Calculated results with some random noise added

Crystal & Symmetry & Case & Theory & Remark & Result \\
\hline
BN & F-43m & complex of the B vacancy and a single S atom replacing N at nearest-neighbour separation & approximate HSE06 & S_N–v_B(0) has rearranged away from the named sites & location of ε(0/-1) above the valence band edge 2.69 eV \\
rhombohedral LaAlO3 & R-3c & complex of calcium replacing a lanthanum atom and silicon replacing an aluminum atom & approximate HSE06 & - & binding energy for all-neutral constituents 5.43 eV \\
Hf0.5Zr0.5O2 in hafnia's polar orthorhombic form, with Hf and Zr in alternate (001) planes & - & Al on Zr's site next to Ti on Hf's site & approximate HSE06 & - & reaction energy gain for Al_Zr(-1) + Ti_Hf(-1) → Al_Zr–Ti_Hf(-2) -0.11 eV \\
SnO2 & - & Si interstitial [+4], rutile & approximate r2SCAN & In r2SCAN a form with the displaced host atom further from the guest, or the host further rearranged, lies up to 0.2 eV below the lowest compact form & migration enthalpy (along [0 0 1]) 0.03 eV \\